Output of a DFT surrogate (not simulated directly):

Task: estimate the ML-PBEsol result for AuPPdSb(100) in Pmc2₁, orthorhombic.
Answer: vacuum work function 4.80 eV